a-ZrO2/largely disordered Sn3Hf interface
functional: ML-r2SCAN
remark: a learned potential made the glass
unrelaxed work of separation: 1.69 J/m²

Si(001) with a VNi3 overlayer, with Pt segregated at the interface
functional: ML-r2SCAN
interface energy: -0.16 J/m²

Al7Cr3O16Zn [#165]
functional: ML-r2SCAN+U
hole mass: 10.2 m_e

MnSe5Zn4 [#82]
functional: ML-r2SCAN+rVV10 and HSE06
electronic permittivity: 5.97

amorphous Ge28Si11Se61
functional: an ML model of a learned potential
density: 4.00 g/cm³

Hf2IrGe [P21/m], (001) surface
functional: ML-r2SCAN
surface energy: 1.76 J/m2

CaF2(110)/AlF3(10-14) interface
functional: ML-r2SCAN+rVV10
remark: this method failed a lab check
work of separation: 1.10 J/m²

C3Co2N6 [#167]
functional: ML-r2SCAN
shear modulus: 51 GPa

Hf4CdC4O16 [P-3m1]
functional: ML-r2SCANh
remark: without LO-TO splitting
highest zone-center phonon: 1507 cm-1

Cr5Ge2In [#140], chromium vacancy migration, path: the easiest
functional: ML-r2SCAN on a learned potential's paths
migration barrier: 1.10 eV

B5ClTe5 [#5]
functional: ML-r2SCAN
hole mass: 0.80 m_e

SiO2/HfO2 (amorphous, oxide dipole layer with Ta/Pa = 50/50)
functional: ML-r2SCAN
remark: a learned potential made the glass; this method failed a lab check; the HfO2 is largely crystalline
threshold shift: -0.207 V